Estimated by a model fitted to DFT

When Chevrel-phase Mo3Te4(10-11) grown on ferroelectric orthorhombic ZrO2(100) is calculated with surrogate r²SCAN+rVV10 (remark: this method failed a lab check: work of separation), the ideal work of separation (W_sep) is 0.71 J/m2.

When cubic ZrRh3(111) grown on hexagonal WC(11-20) is calculated with surrogate r²SCAN+rVV10, the ideal work of separation (W_sep) is 5.47 J/m2.

When Fm-3m Co2FeAl(110) on Pnma NdRhO3(001) is calculated with surrogate r²SCAN+rVV10 (remark: this method failed a lab check: work of separation), the ideal work of separation (W_sep) is 3.07 J/m2.

We ran surrogate r²SCAN+rVV10 on 413 MAX phase AlTi4N3(0001) grown on cubic GaP(111)B (remark: this method failed a lab check: work of separation) and found that its ideal work of separation (W_sep) is 3.95 J/m2.